# ML estimates for materials that may not exist

With ML-r²SCAN, we obtain for Sc4CoCu (P4/mmm) an absorptive part of the interband relative permittivity at 3 eV of 10.4.

Calculations on LiReO4 (P3121) with ML-r²SCAN yield a r2SCAN band gap without spin-orbit coupling of 4.84 eV.

With ML-r²SCAN, we obtain for FeTaTi2 (P4/mmm) a reflectivity at the dip of 51.7 %.

Calculations on the (01-13) facet of Bi4Mn4RaBa (P-3m1) with ML-r²SCAN+rVV10 yield a scalar surface stress ½ Tr f (positive if tensile) of 0.25 N/m.

With ML-r²SCAN, we obtain for TiGeW3O13 (C2) a below-gap reflectance of 0.140.

Calculations on GaPtCoV (F-43m) with ML-r²SCAN yield an ε″(633 nm) of 24.0.

Calculations on Au5PtAgZn5 (I-4) with ML-r²SCAN yield a λ × ρ0 of 11.8 ×10⁻¹⁶ Ω m².

With ML-r²SCAN+rVV10, we obtain for Pt4AsTe2S (P2/m) a lowest Drude plasma frequency of 3.18 eV.